These calculated values have been blurred a little, so none is exact

Calculations on Fe migration by the vacancy mechanism in BN (space group F-43m) (zinc-blende, on B's site, paired with a vacancy of B, charge -3, unpaired electrons: 1) with approximate r2SCAN yield a diffusion barrier (in all three dimensions) of 4.81 eV.
With approximate r2SCAN, we obtain for Ga migration by the interstitial mechanism in Si (space group Fd-3m) (diamond-cubic, charge +1) a migration barrier (in all three dimensions) of 1.25 eV.
Calculations on interstitial helium diffusion in GaP (space group F-43m) (zinc-blende, charge 0) with approximate r2SCAN yield an energy barrier for diffusion (excluding formation) (in all three dimensions) of 0.75 eV.
Calculations on diffusing Ge interstitials carrying total charge 0 in ZrO2 (space group P21/c) (monoclinic) with approximate HSE06 yield a migration barrier (within the (1 0 0) plane) of 2.71 eV.
With approximate HSE06, we obtain for Fe(i) in charge state +1 in InGaAs2 (space group P-4m2) (ordered zinc-blende, unpaired electrons: 3) (remark: The search reached its limit of time before it had tried every likely hop, so a lower path is likelier than usual) a migration enthalpy (within the (0 0 1) plane) of 0.27 eV.
With approximate HSE06, we obtain for Mo migration by the interstitial mechanism in Ge (space group Fd-3m) (diamond-cubic, charge +1, unpaired electrons: 1) (remark: The search reached its limit of time before it had tried every likely hop, so a lower path is likelier than usual; The program warned of excitonic_instability at the lowest form or on the highest hop, so an electronic state may not be the lowest; If the spin changes on the way, to 3 unpaired electrons, the barrier in r2SCAN could be as low as 0.68 eV; If the spin changes on the way, to 5 unpaired electrons, the barrier in r2SCAN in the smaller cell could be as low as 0.83 eV) an activation energy for migration (in all three dimensions) of 0.89 eV.
Calculations on Cu on the Zn site paired with a Zn vacancy [-2] in ZnSe (space group F-43m) (zinc-blende, unpaired electrons: 1) with approximate r2SCAN yield a migration barrier (in all three dimensions) of 1.29 eV.
With approximate HSE06, we obtain for interstitial Br diffusion in ZrSiO4 (space group I41/amd) (zircon-type, charge -1) (remark: In r2SCAN a form with the displaced host atom further from the guest, or the host further rearranged, lies up to 1.1 eV below the lowest compact form) a migration energy (along [0 0 1]) of 0.46 eV.
With approximate HSE06, we obtain for interstitial Ar atoms in charge state 0 in GeO2 (space group P3121) (α-quartz) a rate-limiting migration barrier (along [0 0 1]) of 0.11 eV.
With approximate r2SCAN, we obtain for interstitially diffusing F in Rh (space group Fm-3m) (fcc) a kinetic barrier to long-range diffusion (in all three dimensions) of 1.14 eV.
Calculations on Pt(i) in charge state 0 in Al2O3 (space group C2/m) (θ-phase) with approximate r2SCAN yield a rate-limiting migration barrier (along [0 1 0]) of 0.81 eV.
Calculations on interstitially diffusing Au, q = +3 in rhombohedral LiTaO3 with approximate HSE06 yield an energy barrier for diffusion (excluding formation) (in all three dimensions) of 1.8 eV.
Calculations on interstitial Hf diffusion in SnO (space group P4/nmm) (tetragonal, charge +2) with approximate r2SCAN (remark: r2SCAN's barrier changed by +0.37 eV from the smaller supercell to the larger, so it may not be converged in the cell's size; In r2SCAN a form with the displaced host atom further from the guest, or the host further rearranged, lies up to 0.5 eV below the lowest compact form) yield a migration barrier (within the (0 0 1) plane) of 2.37 eV.
Calculations on Zr_Ti with a neighbouring V_Ti in TiC (rock-salt) with approximate r2SCAN (remark: The C atoms round a vacancy of Ti can bond to each other in many ways, of which a search meets only some) yield a migration barrier (in all three dimensions) of 5.09 eV.
With approximate HSE06, we obtain for interstitial Br atoms in the -1 charge state in C (space group Fd-3m) (diamond-cubic) (remark: r2SCAN's barrier changed by +0.36 eV from the smaller supercell to the larger, so it may not be converged in the cell's size) a long-range migration barrier (in all three dimensions) of 6.32 eV.
With approximate r2SCAN, we obtain for interstitial Zr with charge +1 in zinc-blende ZnTe (unpaired electrons: 3) (remark: The search reached its limit of time before it had tried every likely hop, so a lower path is likelier than usual; If the spin changes on the way, to 1 unpaired electrons, the barrier in r2SCAN could be as low as 1.38 eV) a diffusion barrier (in all three dimensions) of 1.42 eV.
Calculations on Cu_i(+1) in Si2N2O (space group Cmc21) (orthorhombic) with approximate HSE06 yield a hopping barrier for long-range diffusion (along [0 0 1]) of 0.2 eV.
Calculations on mobile interstitial Cr in charge state +1 in CdTe (space group F-43m) (zinc-blende, unpaired electrons: 5) with approximate r2SCAN (remark: The lowest form's or the saddle's largest moves, in the smaller cell and then in HSE06, add up to over 0.8 Å, so HSE06's value is less sure) yield a long-range migration barrier (in all three dimensions) of 0.48 eV.
With approximate HSE06, we obtain for P on interstitial sites in the 0 charge state in bulk 2H-WSe2 (unpaired electrons: 1) a migration barrier (within the (0 0 1) plane) of 1.58 eV.
With approximate r2SCAN, we obtain for Co in interstitial configuration, q = +3 in bixbyite Sc2O3 (remark: r2SCAN's barrier changed by -0.30 eV from the smaller supercell to the larger, so it may not be converged in the cell's size; At the highest saddle the closed shell isn't the lowest electronic state; If the spin changes on the way, to 2 unpaired electrons, the barrier in r2SCAN in the smaller cell could be as low as 2.16 eV; If the spin changes on the way, to 4 unpaired electrons, the barrier in r2SCAN could be as low as 2.07 eV; If the spin changes on the way, to 4 unpaired electrons, the barrier in HSE06 could be as low as 1.94 eV) a long-range migration barrier (in all three dimensions) of 3.08 eV.
With approximate r2SCAN, we obtain for vacancy-assisted Ga on Ni sites (with V_Ni) in NiSi (space group Pnma) (orthorhombic) a migration energy (along [0 1 0]) of 2.52 eV.
With approximate HSE06, we obtain for mobile interstitial Si in the 0 charge state in rhombohedral YOF (remark: In r2SCAN a form with the displaced host atom further from the guest, or the host further rearranged, lies up to 0.4 eV below the lowest compact form; In r2SCAN the search met a form with two or more host atoms on other elements' sites, 1.7 eV under the path's top) a kinetic barrier to long-range diffusion (within the (0 0 1) plane) of 0.98 eV.
Calculations on the F_O–V_O complex in the +1 charge state in La2O3 (space group P-3m1) (hexagonal) with approximate r2SCAN (remark: At the highest saddle the closed shell isn't the lowest electronic state; In r2SCAN a state with 2 unpaired electrons is lower at the lowest form or the saddle, and no path was calculated in it) yield a migration enthalpy (within the (0 0 1) plane) of 1.83 eV.
Calculations on the interstitial K atom with charge +1 in Ga2O3 (β-phase) with approximate r2SCAN yield an activation energy for migration (along [0 1 0]) of 0.55 eV.